Surrogate-model predictions

compound, case, method, remark, E_C − ε(+1/0) [eV]
4H-SiC, B substituting for C paired with Ni substituting for Si, ML-predicted HSE06, shallow levels aren't counted, 2.7